Machine-learning estimates (not simulated directly):

crystal & symmetry & system & functional & remark & result \\
\hline
Ti4Pd5Cu & P4/mmm & - & ML-HSE06 & - & predicted bandgap energy 0.00 eV \\
ZrMnSi & Pnma & Mn and Si on each other's sites, charge: 0 & ML-r2SCAN & - & total energy change on exchanging the positions of two nearby atoms 2.68 eV \\
NbPd3(001) contact to La2O2Se(01-11) & - & - & ML-r2SCAN+rVV10 with HSE06 band edges & this method failed a lab check & φBn 0.87 eV \\
amorphous SiO2/HfO2 interface modified by an oxide layer of 75 at.% Pb and 25 at.% Mg on a cation basis & - & - & ML-r2SCAN & a learned potential made the glass; this method failed a lab check; the HfO2 is largely crystalline & ΔVth -0.817 V \\
CaAs3 & Pm-3m & As/Ca site exchange, charge: 0 & ML-r2SCAN+rVV10 & - & total energy change on exchanging the positions of two nearby atoms 1.74 eV \\
ZnLu8(301) & I4/mmm & - & ML-r2SCAN & - & E_surf 1.11 J m⁻² \\
MnBi6Te2Rh2 & Pmn2_1 & neutral vacancy on the tellurium sublattice, Te-rich & ML-r2SCAN+rVV10 & - & E_form 2.14 eV \\
Sn2InSi2 & I-4 & - & ML-r2SCAN+rVV10 & - & shear modulus 18.8 GPa \\
amorphous SiO2/HfO2 with a dipole layer of Zr oxide (3.6×10¹⁴ cations/cm²) & - & - & ML-r2SCAN & a learned potential made the glass; this method failed a lab check; the HfO2 is largely crystalline & ΔVth -0.091 V \\
MoV7(01-18) & R-3m & - & ML-r2SCAN & - & E_surf 2.64 J m⁻² \\
Cs2AgVO4 & Fddd & Ag and V on each other's sites, charge: 0 & ML-r2SCAN+rVV10 & - & total energy change on exchanging the positions of two nearby atoms 3.72 eV \\
Mo & Im-3m & dilute Al solute & ML-r2SCAN & - & enthalpy of solution from the pure element -0.65 eV \\